# Output of a DFT surrogate for possibly hypothetical materials

Sc2NiPt3 (Pmm2); ML-r2SCAN; estimated energy band gap 0.00 eV